Predictions of a model fitted to DFT for real and hypothetical materials (not calculations)

FeZrN [C2/m] | ML-r2SCAN meta-GGA | ρλ along the most favorable axis 16.9 ×10⁻¹⁶ Ω m²
GaIr₄Pr₂P₃ [P4̄m2] | ML-r2SCAN meta-GGA | ρλ along the most favorable axis 14.1 ×10⁻¹⁶ Ω m²
Zr₄SbAsN₂ [P6̄m2] | ML-r2SCAN meta-GGA | ρλ along the most favorable axis 18.6 ×10⁻¹⁶ Ω m²
Rh₅NiMg₄ [P4/mmm] | ML-r2SCAN meta-GGA | ρλ along the most favorable axis 8.2 ×10⁻¹⁶ Ω m²
Co₂SrSb₂ [Fddd] | ML-r2SCAN meta-GGA | ρλ along the most favorable axis 23.4 ×10⁻¹⁶ Ω m²
MgCu₉Ti₂ [P4/mmm] | ML-r2SCAN meta-GGA | ρλ along the most favorable axis 11.4 ×10⁻¹⁶ Ω m²
Be₂YSiB [I4mm] | ML-r2SCAN meta-GGA | ρλ along the most favorable axis 15.1 ×10⁻¹⁶ Ω m²
Ni₉In₂Ba [R3̄m] | ML-r2SCAN meta-GGA | ρλ along the most favorable axis 15.3 ×10⁻¹⁶ Ω m²